WSe6BrF6 (P-1) was studied in ML-r2SCAN+U+rVV10, where its CBM effective mass equals 2.4 m_e.
Si–Y–O–N glass (30.4 at.% Si, 8.1 at.% Y, 38.8 at.% O and 22.8 at.% N) was studied in ML-DFT-r2SCAN (remark: a learned potential made the glass), where its predicted gap with tail states equals 3.6 eV.
the hexagonal MoS₂ (0001)/tetragonal ZnSiAs₂ (110) heterointerface was studied in ML-r2SCAN+rVV10 with HSE06 band edges, where its valence-band offset (MoS₂ minus ZnSiAs₂) equals -0.3 eV.
IrPd5 (C2/m) was studied in ML-DFT-r2SCAN, where its plasma frequency ωp equals 5.2 eV.